# Machine-learning estimates for real and hypothetical materials

Crystal  Method  Remark  Formation energy relative to the pure elements [eV/atom]
melt-quenched amorphous silicon zirconium boron oxynitride (Zr/(Si+Zr+B) = 0.16, B/(Si+Zr+B) = 0.06, N/(N+O) = 0.06)  ML-r²SCAN+rVV10  a learned potential made the glass  -2.9
melt-quenched amorphous Ga0.12As0.34Sb0.23Te0.31  ML-r²SCAN+rVV10  a learned potential made the glass  0.0
melt-quenched amorphous silicon boron oxynitride (B/(Si+B) = 0.17, N/(N+O) = 0.62)  ML-r²SCAN+rVV10  a learned potential made the glass  -1.6
amorphous Fe33B56Si11  ML-r²SCAN  a learned potential made the glass  0.1
melt-quenched amorphous Zr0.46Ti0.28Bi0.26O1.87  ML-r²SCAN+rVV10  a learned potential made the glass  -3.0
melt-quenched amorphous Ge0.17Te0.28Se0.06S0.49  ML-r²SCAN+rVV10  a learned potential made the glass  -0.1
melt-quenched amorphous lanthanum silicon hafnium oxynitride (Si/(La+Si+Hf) = 0.19, Hf/(La+Si+Hf) = 0.14, N/(N+O) = 0.31)  ML-r²SCAN+rVV10  a learned potential made the glass  -3.0
melt-quenched amorphous Hf0.67Mg0.17Al0.16O1.75  ML-r²SCAN+rVV10  a learned potential made the glass  -3.6
melt-quenched amorphous Ti0.79Bi0.16Hf0.05O1.92  ML-r²SCAN+rVV10  a learned potential made the glass  -3.1
melt-quenched amorphous Ta0.48Si0.27Hf0.25O2.24  ML-r²SCAN+rVV10  a learned potential made the glass  -3.2
amorphous As57In37Sn6 oxide  ML-r²SCAN+rVV10  a learned potential made the glass  -1.7
amorphous Ba50Si50 oxide  ML-r²SCAN+rVV10  a learned potential made the glass  -3.2
a-Co0.86K0.03B0.11  ML-r²SCAN  a learned potential made the glass  0.1
melt-quenched amorphous silicon yttrium zirconium oxynitride (Y/(Si+Y+Zr) = 0.39, Zr/(Si+Y+Zr) = 0.1, N/(N+O) = 0.4)  ML-r²SCAN+rVV10  a learned potential made the glass  -2.6
melt-quenched amorphous Zn0.56In0.25Si0.19O1.31  ML-r²SCAN+rVV10  a learned potential made the glass  -2.0
amorphous B43C26N31 at 1.877 g/cm³  ML-r²SCAN+rVV10  a learned potential made the glass  -0.3